Surrogate-model predictions

Fd-3m ScNi2(100) on P-62m Pt2Ge(10-10) | ML-predicted r2SCAN+rVV10 | W_sep: 4.6 J/m2
MoP(101̄1)/ZnGeN₂(100) interface | ML-predicted r2SCAN+rVV10 (remark: this method failed a lab check: work of separation) | W_sep: 2.6 J/m2
Pb(001)/berlinite-structured AlPO₄(101̄2) stack | ML-predicted r2SCAN+rVV10 (remark: this method failed a lab check: a work of adhesion's change between two substrates) | W_sep: 0.3 J/m2
Fm-3m CeO2(110) on Fm-3m PbTe(100) | ML-predicted r2SCAN+rVV10 | W_sep: 0.6 J/m2
P-3m1 La2O3(0001) on Cmc21 Cs2S3(110) | ML-predicted r2SCAN+rVV10 | W_sep: 0.4 J/m2
CuS(0001)/BiCuS₂(001) interface | ML-predicted r2SCAN+rVV10 (remark: this method failed a lab check: work of separation) | W_sep: 0.9 J/m2
NdPt₂(110)/tetragonal MoO₂(100) interface | ML-predicted r2SCAN+rVV10 | W_sep: 2.2 J/m2
In(001)/ZnWO₄(010) interface | ML-predicted r2SCAN+rVV10 (remark: this method failed a lab check: work of separation) | W_sep: 0.5 J/m2
Fm-3m CsH(100) on P2/c InTaO4(110) | ML-predicted r2SCAN+rVV10 | W_sep: 1.1 J/m2
PrMg₂(110)/Cu₂HgSiTe₄(110) interface | ML-predicted r2SCAN+rVV10 (remark: this method failed a lab check: work of separation) | W_sep: 2.2 J/m2
NbO(110)/SrMg(110) interface | ML-predicted r2SCAN+rVV10 | W_sep: 1.6 J/m2
ZrN(100)/Ni₃Se₂(101̄1) interface | ML-predicted r2SCAN+rVV10 | W_sep: 1.6 J/m2
SrPd₅(101̄0)/ZnSiO₃(100) interface | ML-predicted r2SCAN+rVV10 (remark: this method failed a lab check: work of separation) | W_sep: 2 J/m2
C2/m TaSb2(10-1) on Fm-3m VN(100) | ML-predicted r2SCAN+rVV10 | W_sep: 1.1 J/m2
P63mc MoN(10-10) on Fm-3m Ir(100) | ML-predicted r2SCAN+rVV10 | W_sep: 4.4 J/m2
Li₂CN₂(100)/SrAgP(101̄2) interface | ML-predicted r2SCAN+rVV10 | W_sep: 0.5 J/m2